Output of a DFT surrogate for known or invented materials (not first-principles results).

compound, symmetry, method, cohesive energy [eV/atom]
ZrTaBi, I4/mmm, ML-r²SCAN, 5.52
CaSrFeNbAs4, P-421m, ML-r²SCAN, 4.10
NaRhBr4, Pnc2, ML-r²SCAN+rVV10, 3.08
Zn2SrO3, R32, ML-r²SCAN, 4.26
BaSrIn2Se5, Pna21, ML-r²SCAN+rVV10, 4.01
BaMg2In2, I4/mmm, ML-r²SCAN, 2.47
Zn2SbN3, Cc, ML-r²SCAN+rVV10, 3.46
Ca2Au3Co, Pmm2, ML-r²SCAN, 3.69
Cs2Ba3USe6, Fmmm, ML-r²SCAN+rVV10, 4.51
Fe3Ni8B12Ru, Cmcm, ML-r²SCAN, 5.69
Li5ScS4, Immm, ML-r²SCAN+rVV10, 4.13
Sn4As2Se, P-1, ML-r²SCAN+rVV10, 3.40
Se13H9Sn2N3O4, Pc, ML-r²SCAN+rVV10, 3.39
Sc2Zr2Ta7N9, R-3m, ML-r²SCAN, 7.43
Cs4K3Na2I9, P4/mcc, ML-r²SCAN+rVV10, 2.81
NaCoH4, Cmcm, ML-r²SCAN, 2.65
Rb2HgZn4As4, Cmcm, ML-r²SCAN, 2.18
Hf2AsO4, P-3, ML-r²SCAN+rVV10, 6.97
YHfZr4SiNbO16, P-42m, ML-r²SCAN, 7.29
GaSnAs, P213, ML-r²SCAN, 3.11
ScMnAl2, P63/mmc, ML-r²SCAN, 4.02
Y2CuO4, Cmce, ML-r²SCAN, 6.28
ordered Ca0.5Ba0.5Mo3Te4, P1, ML-r²SCAN+rVV10, 4.48
Mg2FeNa2, P4/mbm, ML-r²SCAN, 1.88